Surrogate-model predictions for known or invented materials (not calculations).

Q: What does ML-r2SCAN+rVV10 give for PdTe2S4 [Cmmm]?
A: The elastic stiffness constant C44 is 10 GPa.